Estimated by a model fitted to DFT

rutile germanium dioxide, Cl$_{O}$-Na$_{Ge}$ associate
functional: ML-estimated HSE06
association energy (neutral pair from neutral constituents, > 0 is attractive): 4.42 eV

2H-molybdenum disulfide (space group P6$_3$/mmc), Ca$_{Mo}$-Cl$_{S}$ associate
functional: estimated HSE06
association energy (neutral pair from neutral constituents, > 0 is attractive): 1.97 eV

monoclinic hafnium oxide, Ba$_{Hf}$-Mn$_{i}$ associate
functional: ML-HSE06
association energy ((Ba$_{Hf}$-Mn$_{i}$)$^{•••}$ from Ba$_{Hf}^{×}$ + Mn$_{i}^{•••}$, > 0 is attractive): 1.98 eV

gallium antimonide, Ga$_{Sb}$-P$_{Ga}$ associate
functional: estimated HSE06
association energy (neutral pair from neutral constituents, > 0 is attractive): 2.07 eV

β-silicon nitride (space group P6$_3$/m), Nb$_{Si}$-Se$_{N}$ associate
functional: estimated HSE06
association energy (neutral pair from neutral constituents, > 0 is attractive): 2.26 eV

zinc-blende GaAs (space group F-43m), C on As's site next to Mo on Ga's site
functional: estimated HSE06
association energy (Fermi level at the valence band maximum, > 0 is attractive): 0.64 eV

zinc oxide, Li$_{Zn}$-Mn$_{i}$ associate
functional: ML-estimated HSE06
association energy (Fermi level at the valence band maximum, > 0 is attractive): 2.85 eV

silicon, Fe$_{i}$-Mn$_{i}$ associate
functional: surrogate HSE06
association energy (Fermi level at the conduction band minimum, > 0 is attractive): 0.57 eV